Surrogate-model predictions

antiperovskite Na$_3$OCl(110) grown on rhombohedral RbDyO$_2$(10$\bar{1}$4) by surrogate r²SCAN+rVV10 -> separation work 0.71 J/m²
Im-3m Nb(100) on P42/mnm MgF2(101) by surrogate r²SCAN+rVV10 (remark: this method failed a lab check: work of separation) -> separation work 0.85 J/m²
cubic BaMoO$_3$(100) grown on rhombohedral Pd$_{20}$Te$_7$(01$\bar{1}$2) by surrogate r²SCAN+rVV10 -> separation work 1.49 J/m²
half-Heusler LiAlGe(110) grown on rock-salt NaI(100) by surrogate r²SCAN+rVV10 -> separation work 0.27 J/m²
cubic RuSi(110) grown on orthorhombic BaZnOS(110) by surrogate r²SCAN+rVV10 -> separation work 1.85 J/m²
La(001) on WO$_2$(100) by surrogate r²SCAN+rVV10 (remark: this method has passed no lab check, and failed one on pairs that react) -> ideal work of separation (W$_{sep}$) 2.48 J/m²
C15 ZrW$_2$(111) grown on orthorhombic Mo$_2$C(010) by surrogate r²SCAN+rVV10 -> separation work 5.42 J/m²
tetragonal HfSiS(001) grown on cubic Sr$_3$SnO(100) by surrogate r²SCAN+rVV10 -> separation work 1.35 J/m²
tetragonal WO$_3$(001) grown on rhombohedral CaCN$_2$(01$\bar{1}$2) by surrogate r²SCAN+rVV10 -> separation work 0.49 J/m²
hexagonal Sr(10$\bar{1}$1) grown on fcc Co(110) by surrogate r²SCAN+rVV10 -> separation work 2.13 J/m²
orthorhombic YGe$_3$(010) grown on orthorhombic ScGe$_2$(021) by surrogate r²SCAN+rVV10 -> separation work 2.17 J/m²
rhombohedral Pd$_{20}$Te$_7$(01$\bar{1}$2) grown on cubic Ge(100) by surrogate r²SCAN+rVV10 (remark: this method failed a lab check: work of separation) -> separation work 2.04 J/m²
P63/mcm Ti5Si3(10-10) on P63/mmc Re(0001) by surrogate r²SCAN+rVV10 -> separation work 5.21 J/m²
rhombohedral NiCl$_2$(0001) grown on tetragonal LuVO$_4$(100) by surrogate r²SCAN+rVV10 -> separation work 0.31 J/m²
hexagonal WC(10$\bar{1}$0) grown on D0a TaNi$_3$(010) by surrogate r²SCAN+rVV10 -> separation work 4.84 J/m²
cubic Cs$_2$PbCl$_6$(100) grown on cubic MgTe$_2$(100) by surrogate r²SCAN+rVV10 -> separation work 0.18 J/m²
L12 ScRh$_3$(111) grown on rhombohedral PdCoO$_2$(0001) by surrogate r²SCAN+rVV10 -> separation work 4.96 J/m²
cubic BaNbO$_3$(100) grown on cubic RuAl(100) by surrogate r²SCAN+rVV10 -> separation work 4.65 J/m²
R-3c LaAlO3(11-20) on Pnma CaSnO3(100) by surrogate r²SCAN+rVV10 -> separation work 3.74 J/m²
fcc Au(110) grown on cubic HfW$_2$(110) by surrogate r²SCAN+rVV10 -> separation work 4.37 J/m²
P42/mnm CoGa3(100) on Fm-3m LaP(100) by surrogate r²SCAN+rVV10 (remark: this method failed a lab check: work of separation) -> separation work 1.66 J/m²
hexagonal Ti(0001) grown on cubic Rb$_2$Se(111) by surrogate r²SCAN+rVV10 (remark: this method failed a lab check: work of separation) -> separation work 0.71 J/m²
tetragonal Ta$_2$Si(101) grown on SiO$_2$(110) (I$\bar{4}$2d) by surrogate r²SCAN+rVV10 (remark: this method failed a lab check: work of separation) -> separation work 2.32 J/m²
Cu(001) on YB-terminated YB$_2$(11$\bar{2}$1) by surrogate r²SCAN+rVV10 (remark: this method has passed no lab check, and failed one on pairs that react) -> ideal work of separation (W$_{sep}$) 2.82 J/m²
tetragonal LaOF(100) grown on tetragonal MgSiAs$_2$(101) by surrogate r²SCAN+rVV10 -> separation work 1.15 J/m²
cubic LuPd(100) grown on cubic LaRu$_2$(100) by surrogate r²SCAN+rVV10 -> separation work 3.32 J/m²
orthorhombic Ba$_2$ZnAs$_2$(010) grown on cubic Mg$_2$Sn(110) by surrogate r²SCAN+rVV10 -> separation work 0.71 J/m²
Fddd TiGe2(001) on P63/mmc Ti2AlC(0001) by surrogate r²SCAN+rVV10 -> separation work 4.11 J/m²
AgMg(110) on V-terminated V$_3$Si(001) by surrogate r²SCAN+rVV10 (remark: this method has passed no lab check, and failed one on pairs that react) -> ideal work of separation (W$_{sep}$) 2.42 J/m²
tetragonal Bi$_2$O$_2$Te(103) grown on hexagonal PbI$_2$(0001) by surrogate r²SCAN+rVV10 -> separation work 0.26 J/m²
cubic FeCo(110) grown on orthorhombic Sr$_2$Ta$_2$O$_7$(010) by surrogate r²SCAN+rVV10 (remark: this method failed a lab check: work of separation) -> separation work 1.06 J/m²
cubic Yb(100) grown on cubic LaSb(100) by surrogate r²SCAN+rVV10 -> separation work 1.37 J/m²